Estimated by a model fitted to DFT

ML-HSE06 gives the first-neighbour pair formed by Sn substituting for Al and one P atom in place of a host N atom in wurtzite AlN a binding energy of the neutral pair of 0.61 eV.

ML-estimated HSE06 predicts that a complex of one Cu atom in an interstitial position and N at an interstitial site at nearest-neighbour separation in monoclinic HfO2 has a binding energy (positive if they attract) (Fermi level at the conduction band's bottom) of 0.13 eV.

ML-HSE06 gives Sr on the Ga sublattice adjacent to a vacant Ga site in hexagonal GaN a fixed-charge binding energy (q = -1) of 1.43 eV.

surrogate HSE06 gives Pt on Si's site next to Sc on Si's site in 4H-SiC a neutral-state association energy of 0.57 eV.